# Predictions of a model fitted to DFT for possibly hypothetical materials (not first-principles results)

LaThFe4Ge3Si (space group Pmm2, orthorhombic) / ML-r2SCAN / bulk resistivity at room temperature 89 uOhm cm
Sr2Ni4GeBi3 (space group P-4m2, tetragonal) / ML-r2SCAN / formation energy -0.34 eV per atom
Ti5VN3 (space group Cmmm), (101) surface / ML-r2SCAN / work function 3.63 eV
Hg2MnTe3 (space group Cmc21), (110) surface, from the bulk band edges / ML-r²SCAN+rVV10 / E_vac − E_VBM 5.21 eV
Zn3P2O2S6 (space group P-3, trigonal) / ML-G0W0 with spin-orbit coupling / predicted band gap 4.56 eV
amorphous Si38Y37Al25 oxide / an ML model of a learned potential / density (d) 3.59 g/cm^3
ZnTe/In0.4375Ga0.5625As on InP(001) / ML-HSE06 + spin-orbit coupling (remark: this method failed a lab check) / barrier height for holes going from ZnTe to In0.4375Ga0.5625As 0.07 eV
Sr3TeCl7 (space group R3m, rhombohedral) / ML-r²SCAN+U+rVV10 / predicted band gap 1.14 eV
Sc8Nb4Ga16Co8Rh3 (space group I4/mmm, tetragonal) / ML-r2SCAN / predicted band gap 0.00 eV
Hf6CoSiNi5 (space group Pmc21, orthorhombic) / ML-r2SCAN / plasma energy 2.33 eV
Al6Sb4Te3As4S3 (110) (space group P-1, triclinic) / ML-r²SCAN+rVV10 / surface energy σ 0.58 J m⁻²
film of PdGa on diamond(100) / ML-r²SCAN with HSE06 band edges (remark: this method failed a lab check) / n-type Schottky barrier 4.61 eV